Task: estimate the ML-r2SCAN meta-GGA result for Y2Pd2In3 (#12).
Answer: Drude plasma frequency 4.0 eV

Q: What does ML-r²SCAN+rVV10 give for the ZrC(110) (rock salt type)–K(110) interface (remark: this method failed a lab check)?
A: The reversible work per unit area to separate the interface into two free surfaces is 1.2 J m-2.

Task: estimate the ML-r2SCAN meta-GGA result for K3Au2In5 (Ibam).
Answer: Drude plasma frequency 2.8 eV

Q: What does ML-r²SCAN, quasi-harmonic to first order give for CaIr6Si4 (#187)?
A: The mean linear thermal expansion coefficient at 300 K from r2SCAN is 7 ×10⁻⁶ K⁻¹.

Task: estimate the ML-r2SCAN meta-GGA result for Ni3CdB2 (#180).
Answer: Drude plasma frequency 2.3 eV

Q: What does ML-HSE06 hybrid DFT give for C on N's site in Zn2SnSiN4 (Pmn21) (remark: further charges may be stable)?
A: The (-/0) thermodynamic transition level above the valence band edge is 1.3 eV.

Q: What does ML-r²SCANh give for BaCu3Ti4O12 (#204) (remark: without LO-TO splitting)?
A: The highest optical phonon frequency at Γ is 725 1/cm.

Task: estimate the ML-r²SCAN with HSE06 band edges result for Ni2In3 on Si(111) (remark: this method failed a lab check).
Answer: φBn 0.6 eV

Task: estimate the ML-r2SCAN meta-GGA result for Mn6Ga10Fe3Mo2Pb9 (Pm).
Answer: compression modulus 61 GPa

Task: estimate the ML-r2SCAN meta-GGA result for amorphous Si–Sr–Ta–O–N (20.2 at.% Si, 16.1 at.% Sr, 4 at.% Ta, 45.9 at.% O and 13.7 at.% N) (remark: a learned potential made the glass).
Answer: formation energy -2.7 eV atom⁻¹

Task: estimate the ML-r2SCAN meta-GGA result for amorphous Ge19.7Sn13.7O66.7 (remark: a learned potential made the glass).
Answer: static k value 10

Q: What does ML-r2SCAN meta-GGA give for TbNiSb (#216) (temperature: 300)?
A: The average LTC at 300 K excluding isotope scattering, from r2SCAN Boltzmann transport calculations is 9 W/m-K.

Q: What does ML-r²SCAN+rVV10 give for CoAl(110) on RhSi(110) (FeSi structure) (remark: this method failed a lab check)?
A: The reversible work per unit area to separate the interface into two free surfaces is 3.3 J m-2.

Task: estimate the ML-r²SCAN+rVV10 result for amorphous Mg39W34Se27 (remark: a learned potential made the glass).
Answer: material density 7.3 g/cm³

Task: estimate the ML-r²SCAN with hybrid band edges result for a-Ti0.9Hf0.1O2 on GaN (remark: a learned potential made the glass; this method failed a lab check).
Answer: electron injection barrier 0.7 eV

Task: estimate the ML-r²SCAN+rVV10 with HSE06 band edges result for N on Se's site in Mg2CdZnSe4 (I-42m) (in the growth that favours it most) (remark: further charges may be stable).
Answer: ΔHf (EF = E_VBM + Eg/2) 2.3 eV